Machine-learning estimates for materials that may not exist:

Calculations on the ZnCdSe (25% Zn)/Zn0.5Mg0.5Se0.625Te0.375 interface (substrate: InP(001)) with ML-HSE06 + spin-orbit coupling (remark: this method failed a lab check) yield a CBM of Zn0.5Mg0.5Se0.625Te0.375 relative to Zn0.25Cd0.75Se of 0.99 eV.

Calculations on the (1 2 0) facet of K8Ra3AmBr24 (space group P-1) with ML-r2SCAN+rVV10 yield an E_vac − E_VBM of 6.29 eV.

Calculations on Sc4Ge3Se (space group Cmcm) with ML-DFT-r2SCAN yield a K0 of 92 GPa.

With ML-HSE06 + spin-orbit coupling, we obtain for Si0.03125Ge0.96875/Si0.21875Ge0.6875Sn0.09375 on Si0.5Ge0.5(001) (remark: this method failed a lab check) a CBM of Si0.21875Ge0.6875Sn0.09375 relative to Si0.03125Ge0.96875 of -0.11 eV.

With ML-r2SCAN+U, we obtain for Ac2TeS6 (space group P321) an estimated energy gap of 1.23 eV.

With ML-r2SCAN+rVV10, we obtain for amorphous Si56Ca44 oxynitride with 41% N (remark: a learned potential made the glass) a Young's modulus of elasticity of 105 GPa.

Calculations on a dilute Cu solute in Ti (space group P6/mmm) with ML-DFT-r2SCAN yield an impurity solution energy relative to its pure element of 0.43 eV.

Calculations on the (11-21) facet of Zn4InGaTe7 (space group P63/mmc) with ML-DFT-r2SCAN yield a surface energy γ of 0.26 J/m^2.